Estimated by a model fitted to DFT

R-3m Bi(0001)/Cmcm YGe3(010) junction by ML-predicted r2SCAN+rVV10 → work of separation 1.23 J m-2
P4/mmm MnPd(001)/Fm-3m YP(100) junction by ML-predicted r2SCAN+rVV10 → work of separation 2.71 J m-2
Sr(111) deposited on ZrN(001) by ML-predicted r2SCAN+rVV10 (remark: this method has passed no lab check, and failed one on pairs that react) → work of separation 1 J m-2
Pm-3m CuAu3(111)/Pm-3m ZrRu(100) junction by ML-predicted r2SCAN+rVV10 → work of separation 3.64 J m-2
Fm-3m TiN(100)/Fd-3m LaRu2(110) junction by ML-predicted r2SCAN+rVV10 → work of separation 2.75 J m-2
Pm-3m Ti3AlC(111) on Pnma SrZnO2(100) by ML-predicted r2SCAN+rVV10 (remark: this method failed a lab check: work of separation) → work of separation 2.3 J m-2
P-6m2 NbN(10-12)/Fm-3m Ag(100) junction by ML-predicted r2SCAN+rVV10 → work of separation 2.76 J m-2
P4/nmm ZrS(001) on F-43m CdS(100) by ML-predicted r2SCAN+rVV10 (remark: this method failed a lab check: work of separation) → work of separation 0.6 J m-2
Fm-3m RbI(110)/P3121 B2O3(01-11) junction by ML-predicted r2SCAN+rVV10 → work of separation 0.25 J m-2
Zn(0001) deposited on MoO2(010) by ML-predicted r2SCAN+rVV10 (remark: this method has passed no lab check, and failed one on pairs that react) → work of separation 0.67 J m-2
Fm-3m ScAs(100)/Fd-3m Ge(100) junction by ML-predicted r2SCAN+rVV10 (remark: this method failed a lab check: work of separation) → work of separation 1.42 J m-2
P-3m1 BaMg2P2(0001)/R-3m Sb2Te3(0001) junction by ML-predicted r2SCAN+rVV10 → work of separation 0.55 J m-2